Machine-learning estimates, not calculations

[ML-estimated r²SCAN+rVV10] tetragonal BaNb4O6(100) deposited on cubic VN(100): work of separation = 3.53 J/m²